Surrogate-model predictions

According to ML-predicted r2SCAN+rVV10, the CuSe₂(101) [Pnnm]/AuZn(100) [Pm-3m] interface has a work of separation of 1.68 J/m².

At the ML-predicted r2SCAN+rVV10 level, the TiB(001) [Pnma]/CdSe(10-10) [P6₃mc] interface (remark: this method failed a lab check: work of separation) shows a work of separation of 1.91 J/m².

According to ML-predicted r2SCAN+rVV10, the NdCd(111) [Pm-3m]/YGa₂(0001) [P6/mmm] interface has a work of separation of 2.25 J/m².

According to ML-predicted r2SCAN+rVV10, CuAu(101) on a corundum-structured Ga₂O₃(0001) substrate (remark: this method failed a lab check: a work of adhesion's change between two substrates) has a work of separation of 1.16 J/m².

At the ML-predicted r2SCAN+rVV10 level, Pm-3m LiTl(110) on Pnnm FeSe2(001) (remark: this method failed a lab check: work of separation) shows a work of separation of 1.3 J/m².

According to ML-predicted r2SCAN+rVV10, the ScAs(100) [Fm-3m]/Zr₅Si₃(10-10) [P6₃/mcm] interface has a work of separation of 2.37 J/m².

At the ML-predicted r2SCAN+rVV10 level, the K₂PtCl₄(001) [P4/mmm]/RbLuSe₂(0001) [R-3m] interface shows a work of separation of 0.73 J/m².

According to ML-predicted r2SCAN+rVV10, the TiIr₃(110) [Pm-3m]/PbTe(100) [Fm-3m] interface (remark: this method failed a lab check: work of separation) has a work of separation of 2.53 J/m².